Estimates, from a fitted model

Each compound, then its ML-estimated bulk modulus B [GPa]
Rh2C: 250
Sn2B8Rh6S23: 51
Nd1.75Tb0.25O3: 140
Nd12TiO20: 140
Ca3GdAs2: 46
Rb2KCdCl5: 17
CsCuF3: 30
MnOs2O6: 200
Li0.8K0.2F: 51
NaAs2Ru2: 70
Ba3Pr2Gd12P16: 76
Ni22.7Fe0.3B6: 230
Pd0.99W0.01: 190
Co0.94Mg0.06O: 170
Ag5B6 (Cmmm): 130
Ta0.01W0.99Sn: 150